Estimated by a model fitted to DFT

Crystal, Symmetry, System, Theory, Result
monoclinic HfO2, P21/c, Y on Hf's site next to interstitial Mn, ML-estimated DFT-HSE06, "binding energy ((Y_Hf-Mn_i)^4+ formed from Y_Hf^- + Mn_i^5+, energy released on pairing) 1.37 eV"
4H-SiC, P63mc, Ge on Si's site next to In on Si's site, surrogate DFT-HSE06, "binding energy (n-type limit, EF = Ec, energy released on pairing) -0.1 eV"
θ-aluminium oxide, C2/m, Zr_Al–W_Al pair, ML-estimated DFT-HSE06, "binding energy (neutral pair from neutral constituents, energy released on pairing) 0.89 eV"
GaN (gallium(III) nitride), -, W_Ga–Hf_Ga pair, ML-estimated DFT-HSE06, "binding energy (p-type limit, EF = Ev, energy released on pairing) -1.34 eV"
bixbyite indium sesquioxide, Ia-3, Na_i–H_i pair, ML-estimated DFT-HSE06, "binding energy (neutral pair from neutral constituents, energy released on pairing) -0.21 eV"